Within ML-hybrid DFT (HSE06), EuICl (Pnma, orthorhombic) is found to have an estimated band gap of 3.27 eV.

NaGaH4 (sodium tetrahydrogallate) (Pca21, orthorhombic) was studied in ML-hybrid DFT (HSE06), where its estimated band gap equals 5.88 eV.

La2O2S (P63/mcm) was studied in ML-hybrid DFT (HSE06), where its estimated band gap equals 4.00 eV.

MnCrSb2O8 (Cmmm, orthorhombic) was studied in ML-hybrid DFT (HSE06), where its estimated band gap equals 2.58 eV.